Properties predicted by machine learning for real and hypothetical materials (not first-principles results):

[ML-r2SCAN+rVV10] ThLaTe6 homobilayer (remark: this method failed a lab check): work of separation = 0.364 J/m²
[ML-DFT (r2SCAN)] Y4GaGeN (Cmcm): formation energy = -1.06 eV/atom
[ML-DFT (r2SCAN)] Sr2CuS3 (Immm): formation energy = -1.67 eV/atom
[ML-hybrid DFT (HSE06)] Ba4ZnBi2 (P21/m): predicted band gap = 0.00 eV
[ML-DFT (r2SCAN)] iridium diselenide (IrSe2) (Pnma), Ir/Se site exchange, charge: 0: energy to exchange two nearby atoms = 3.72 eV
[ML-r2SCAN+rVV10] amorphous Si84N16 at 2.416 g/cm³ (remark: a learned potential made the glass): Young's modulus = 131 GPa
[ML-r2SCAN with HSE06 band edges] Sc3O3N (R-3m), carbon-for-nitrogen substitution, in the growth environment that most promotes this defect (remark: further charges may be stable): formation energy with Fermi level in mid gap = 2.27 eV
[ML-DFT (r2SCAN)] Lu2HfO5 (Pnma), at a temperature of 300 K: isotopically pure lattice thermal conductivity = 5.2 W/(m K)